Within ML-r2SCAN+D3, germanium-antimony-tellurium glass (26 at.% Ge, 6 at.% Sb and 68 at.% Te) (remark: a learned potential made the glass) is found to have an estimated bandgap without tail states of 0.9 eV.

Si21Y13.1Ta3.4O47.5N15 glass was studied in ML-HSE06 (remark: a learned potential made the glass), where its estimated Eg (with band tails) equals 4.3 eV.

Within ML-r²SCAN, Sc13.7Si11.8Mg7.8Al5.9O60.8 glass (remark: a learned potential made the glass) is found to have an estimated Eg (with band tails) of 4.2 eV.

Within ML-HSE06, La20.6Si13.7Sc3.2Ti2.8O41.1N18.5 glass (remark: a learned potential made the glass) is found to have an estimated Eg (with band tails) of 3.8 eV.

Within ML-HSE06, arsenic-antimony-selenium-sulfur glass (25 at.% As, 31 at.% Sb, 29 at.% Se and 15 at.% S) (remark: a learned potential made the glass) is found to have an estimated bandgap without tail states of 1.8 eV.

Within ML-HSE06, amorphous As20S23Ga14Te37Se6 (remark: a learned potential made the glass) is found to have an estimated bandgap without tail states of 1.6 eV.

Y27.7Si10.2O62 glass was studied in ML-r²SCAN (remark: a learned potential made the glass), where its estimated Eg (with band tails) equals 4.4 eV.

amorphous As30Se70 was studied in ML-HSE06 (remark: a learned potential made the glass), where its estimated bandgap without tail states equals 2.2 eV.

Within ML-r²SCAN, Y17.3Mg14.8Si9.1O58.8 glass (remark: a learned potential made the glass) is found to have an estimated Eg (with band tails) of 4.2 eV.

germanium-silicon-tellurium-sulfur glass (42 at.% Ge, 10 at.% Si, 38 at.% Te and 10 at.% S) was studied in ML-r2SCAN+D3 (remark: a learned potential made the glass), where its estimated bandgap without tail states equals 1.1 eV.

Within ML-r2SCAN+D3, silicon-arsenic-tellurium-sulfur glass (10 at.% Si, 54 at.% As, 20 at.% Te and 16 at.% S) (remark: a learned potential made the glass) is found to have an estimated bandgap without tail states of 1.4 eV.

silicon-arsenic-tellurium-sulfur glass (7 at.% Si, 17 at.% As, 18 at.% Te and 58 at.% S) was studied in ML-HSE06 (remark: a learned potential made the glass), where its estimated bandgap without tail states equals 2.2 eV.

Within ML-HSE06, Si24.7Ta6.5Y1.3O67.5 glass (remark: a learned potential made the glass) is found to have an estimated Eg (with band tails) of 5.3 eV.

Within ML-HSE06, amorphous Ge71Sr29 oxide (remark: a learned potential made the glass) is found to have an estimated Eg (with band tails) of 4.5 eV.

Ta17.96Si11.87Sc0.61O69.56 glass was studied in ML-r²SCAN (remark: a learned potential made the glass), where its estimated Eg (with band tails) equals 3.9 eV.

Within ML-HSE06, amorphous Al53Sb36La11 oxynitride with 35% N (remark: a learned potential made the glass) is found to have an estimated Eg (with band tails) of 3.2 eV.

Within ML-HSE06, amorphous As34Ge9Se57 (remark: a learned potential made the glass) is found to have an estimated bandgap without tail states of 2.2 eV.

Within ML-HSE06, germanium-antimony-tellurium-selenium glass (14 at.% Ge, 5 at.% Sb, 25 at.% Te and 56 at.% Se) (remark: a learned potential made the glass) is found to have an estimated bandgap without tail states of 1.8 eV.

Within ML-HSE06, amorphous Si59Sr21Sc20 oxide (remark: a learned potential made the glass) is found to have an estimated Eg (with band tails) of 5.6 eV.

Within ML-HSE06, Si22.7Al10.5Sr2.9O64 glass (remark: a learned potential made the glass) is found to have an estimated Eg (with band tails) of 5.7 eV.

Si22Sc10.4Mg9.1O38N20.5 glass was studied in ML-r²SCAN (remark: a learned potential made the glass), where its estimated Eg (with band tails) equals 3.2 eV.

Within ML-HSE06, Al22.8Mg11Sc8.4O57.8 glass (remark: a learned potential made the glass) is found to have an estimated Eg (with band tails) of 5.1 eV.

Within ML-r2SCAN+D3, amorphous Si21Ga8Se71 (remark: a learned potential made the glass) is found to have an estimated bandgap without tail states of 1.9 eV.

Si27.3Y8.2O60N4.5 glass was studied in ML-HSE06 (remark: a learned potential made the glass), where its estimated Eg (with band tails) equals 5.2 eV.